Crystal; Space group; Functional; Interband contribution to ε_2 at 1.5 eV
Sb8O3; R-3m; ML-r²SCAN+rVV10; 23